compound & functional & remark & result \\
\hline
Cd0.9375Zn0.0625Se0.5625Te0.4375/Hg0.5Mg0.5Se0.625Te0.375 heterostructure, strained to CdS0.4375Te0.5625 (001) & ML-HSE06 + spin-orbit coupling & this method failed a lab check & E_v(Cd0.9375Zn0.0625Se0.5625Te0.4375) - E_v(Hg0.5Mg0.5Se0.625Te0.375) 0.10 eV \\
Ba2MgWO6 (100) with a TaSb2 (20-1) overlayer & ML-r²SCAN+rVV10 with HSE06 band edges & this method failed a lab check & E_c − E_F at the interface 1.27 eV \\